# Values estimated by a neural network for known or invented materials (not simulated directly)

Compound; Method; Remark; Average coordination number Z
amorphous P6Se94; ML-r2SCAN+rVV10; a learned potential made the glass; 2.1